Machine-learning estimates, not calculations

Fm-3m PbF2(110) on P21/c Ca3WO6(10-1) by surrogate r²SCAN+rVV10 → work of separation 1.49 J/m²
SrSn(001) (Cmcm)/GdNbO4(110) (C2/c) by surrogate r²SCAN+rVV10 (remark: this method failed a lab check: work of separation) → work of separation 1.37 J/m²
Mg3Sb2(10-11) (P-3m1)/InSb(111)A (F-43m) by surrogate r²SCAN+rVV10 → work of separation 0.63 J/m²
Zr3AlN(001) (Cmcm)/Bi2O2Se(101) (I4/mmm) by surrogate r²SCAN+rVV10 (remark: this method failed a lab check: work of separation) → work of separation 2.48 J/m²
P-3m1 Co2AlSi2(0001) on Fm-3m Ir(111) by surrogate r²SCAN+rVV10 → work of separation 4.56 J/m²
Pnma SrTa2O6(100) on Fm-3m MgS(100) by surrogate r²SCAN+rVV10 → work of separation 0.84 J/m²
W2C(010) (Pbcn)/Sn2S3(001) (Pnma) by surrogate r²SCAN+rVV10 (remark: this method failed a lab check: work of separation) → work of separation 2.48 J/m²
Nb5Se4(100) (I4/m)/Li2Te(111) (Fm-3m) by surrogate r²SCAN+rVV10 (remark: this method failed a lab check: work of separation) → work of separation 0.18 J/m²
Ag(001)/O-ended PdCoO2(0001) (delafossite type) interface by surrogate r²SCAN+rVV10 (remark: this method has passed no lab check, and failed one on pairs that react) → work of separation 2.55 J/m²
Sn(100) (I41/amd)/CsF(110) (Fm-3m) by surrogate r²SCAN+rVV10 (remark: this method failed a lab check: work of separation) → work of separation 0.42 J/m²
Fm-3m Ir(111) on R-3m TlErS2(0001) by surrogate r²SCAN+rVV10 (remark: this method failed a lab check: work of separation) → work of separation 0.86 J/m²
P4/mmm NbIr(100) on R-3m Y2C(0001) by surrogate r²SCAN+rVV10 → work of separation 3.73 J/m²
NbRh3(111) (Pm-3m)/Sr3P2O8(0001) (R-3m) by surrogate r²SCAN+rVV10 (remark: this method failed a lab check: work of separation) → work of separation 0.94 J/m²
Ca(111) (Fm-3m)/Gd3BiO3(001) (C2/m) by surrogate r²SCAN+rVV10 (remark: this method failed a lab check: work of separation) → work of separation 1.71 J/m²
Hf3Al3C5(0001) (P63/mmc)/WS2(0001) (P63/mmc) by surrogate r²SCAN+rVV10 (remark: this method failed a lab check: work of separation) → work of separation 1.9 J/m²
TiRu(110) (Pm-3m)/ZnSnF6(01-12) (R-3) by surrogate r²SCAN+rVV10 (remark: this method failed a lab check: work of separation) → work of separation 1.65 J/m²
Co2MnSn(100) (Fm-3m)/NbB(010) (Cmcm) by surrogate r²SCAN+rVV10 → work of separation 5.2 J/m²
Co2AlSi2(0001) (P-3m1)/MgGeAs2(110) (I-42d) by surrogate r²SCAN+rVV10 (remark: this method failed a lab check: work of separation) → work of separation 1.37 J/m²
Pt2Si(101) (I4/mmm)/InS(010) (Pnnm) by surrogate r²SCAN+rVV10 (remark: this method failed a lab check: work of separation) → work of separation 1.43 J/m²
CuCrO2(1-102) (R-3m)/Ba3TiS5(001) (I4/mcm) by surrogate r²SCAN+rVV10 → work of separation 1.04 J/m²
P6/mmm TaB2(10-11) on Pm-3m LuMg(111) by surrogate r²SCAN+rVV10 → work of separation 2.6 J/m²
PtGe2(010) (Pnnm)/Pd3Sn(111) (Pm-3m) by surrogate r²SCAN+rVV10 → work of separation 2.25 J/m²
Mo(110)/Sn-ended CaSnO3(010) (orthorhombic perovskite type) interface by surrogate r²SCAN+rVV10 (remark: this method failed a lab check: a work of adhesion's change between two substrates) → work of separation 3.09 J/m²
MgGeN2(010) (Pna21)/Cu3NbS4(110) (P-43m) by surrogate r²SCAN+rVV10 → work of separation 0.93 J/m²
Sr(111)/Nb2C(0001) (anti-CdI2 type) interface by surrogate r²SCAN+rVV10 (remark: this method has passed no lab check, and failed one on pairs that react) → work of separation 2 J/m²
TiSi2(010) (Fddd)/BiVO4(110) (C2/c) by surrogate r²SCAN+rVV10 (remark: this method failed a lab check: work of separation) → work of separation 1.12 J/m²
I4/mmm VNi3(101) on Fm-3m NiSi2(111) by surrogate r²SCAN+rVV10 → work of separation 4.72 J/m²
Fm-3m AgCl(100) on Fd-3m Co3O4(100) by surrogate r²SCAN+rVV10 → work of separation 1.29 J/m²
P63/mmc CuS(0001) on P-6m2 LiPd(0001) by surrogate r²SCAN+rVV10 → work of separation 2.75 J/m²
CaTiO3(100) (Pnma)/SiO2(10-11) (P3221) by surrogate r²SCAN+rVV10 → work of separation 1.99 J/m²
Ti3AlC2(0001) (P63/mmc)/Ge4As2Te7(0001) (R-3m) by surrogate r²SCAN+rVV10 (remark: this method failed a lab check: work of separation) → work of separation 2.41 J/m²
IrO2(110) (P42/mnm)/GaO2H(100) (Pnma) by surrogate r²SCAN+rVV10 (remark: this method failed a lab check: work of separation) → work of separation 1.1 J/m²